These notes report only estimates from a machine-learned model of what the named methods would give, not calculations or measurements. Some random noise has been added.

With exchange and correlation described by ML-r2SCAN, the interface segregation energy for a single Hf interstitial at the interface between Ti and Si(110) (remark: an idealized interface) is -2.8 eV.
The entry for Nb(110) on ilmenite-type MgTiO3(10-14) with H at a dose of 1.1e15 cm^-2 between them (remark: this method failed a lab check: a work of adhesion's change between two substrates) records the ML-r2SCAN+rVV10 relaxed work of separation (cost per unit area of detaching the film, with the impurity on the more favourable face) as 1.4 J/m2.
Entry for Fe at a site normally held by Si and a single P atom replacing Si on neighbouring sites in SiGe, ordered as zinc blende (the real alloy is random): ML-HSE06 binding energy (separated minus paired, all defects neutral) = about 1.6 eV.
The predicted interfacial work of separation for the Na(110)/Ti-ended Mn5Si3-type Ti5Si3(10-11) interface with an amount of N equivalent to 0.90 ML (remark: this method has passed no lab check, and failed one on pairs that react), using ML-r2SCAN+rVV10, is 1.5 J/m².
When Os(0001) on Pd2Si(11-21) (Fe2P structure) with 3/4 ML of Cr between them (remark: not checked against measurements) is treated with ML-r2SCAN, the impurity-modified work of separation is 3.9 J/m2.
The entry for the Ta interstitial at the plane of contact between C49-TiSi2 (C49) and SiGe(110) (remark: an idealized interface) records the ML-r2SCAN interface segregation energy (lowest-energy interface site minus semiconductor bulk site) as -2.2 eV.
Entry for the 1NN complex of substitutional N on the Si site with F substituting for Ge in SiGe, ordered as zinc blende (the real alloy is random): ML-HSE06 neutral-pair binding energy = about 2.1 eV.
For the binding energy of the nearest-neighbour pair of one F atom in an interstitial position and interstitial Ta in Ga2O3 (C2/m) (remark: all defects neutral), ML-HSE06 yields 4.3 eV.
We consider an extra Sc atom between lattice sites at the boundary between Si(001) and a film of amorphous Sc0.8Y0.2O1.5 (remark: an idealized interface; a learned potential made the glass), for which the ML-r2SCAN dopant segregation energy (positive if the dopant prefers the semiconductor interior to every interface site) is -2.9 eV.
For a system consisting of a film of Sb(0001) on ilmenite-type MgTiO3(10-14) with 7.3 atoms/nm² of Cl at the interface (remark: not checked against measurements), the ML-r2SCAN impurity-modified work of separation is 0.06 J/m².
Within the ML-HSE06 approximation, the binding energy for Zn substituting for In with interstitial Mn as its nearest neighbour in InP (F-43m) (remark: all defects neutral) takes the value about 1.9 eV.
We consider S on a host lattice site placed at the Hf2Pd (relaxed from COD 1522586)-on-Si(001) interface (remark: an idealized interface), for which the ML-r2SCAN energy of segregation (dopant at the optimal interface site minus dopant in the semiconductor) is -1.8 eV.
We consider ζ-Fe2N-type W2C(101) coated with RuAl(110), with 8.2 atoms/nm² of Mg at the boundary (remark: not checked against measurements), for which the ML-r2SCAN work of adhesion (energy per area to part the interface into relaxed surfaces, leaving the impurity where the energy is lower) is about 2.0 J/m2.
For Pt(111)/Pt-ended PtCoO2(0001) (delafossite structure) with 2.1 atoms of F per square nanometre between film and substrate (remark: not checked against measurements), we find the ML-r2SCAN relaxed work of separation (cost per unit area of detaching the film, with the impurity on the more favourable face) to be 2.73 J/m².
